Ag2MgGeO4 (I-4) | ML-r2SCAN meta-GGA | zero point energy: 58.8 meV/atom
tetragonal K4Rb2Ca3Cl12 (I4/mmm) | ML-r2SCAN meta-GGA | r2SCAN gap without the coupling: 5.75 eV
Rb2Pt2S5 (C2/c) | ML-r2SCAN+rVV10 | highest phonon frequency: 395 cm-1
La2TeOF2 (P4mm), at 300 K | ML-r2SCAN meta-GGA | frequency below which heat is carried (50%): 57.2 cm-1